Estimates only: a machine-learned model predicted what each named method would give, and no value below is a calculation or measurement. Some random noise has been added.

The surrogate HSE number for the stepwise interstitial binding energy of the C2V complex in diamond-cubic Ge with the Na interstitial attached (remark: all defects neutral) is 3.35 eV.
Modelling a dopant-vacancy complex of composition SGa2V in α-germanium (remark: all defects neutral) with surrogate HSE, one finds that the total cluster binding energy is about 4.5 eV.
The surrogate HSE result for the binding energy of the complex (isolated defects minus complex) for neutral pair from neutral constituents of a Cl–Sb defect pair (ClGe–SbGe) in diamond-cubic germanium (Fd-3m, No. 227) is about 1.1 eV.
With the surrogate HSE functional, the pairing energy for neutral defects (positive = bound) for the (Sb_Si + P_Si) complex in elemental silicon-I works out to 0.27 eV.
Density functional theory with surrogate HSE puts the binding energy (positive if they attract) (between neutral defects) for the Cu(Si)-Cr(i) complex in zinc-blende SiGe (an ordered alloy) at 1.8 eV.
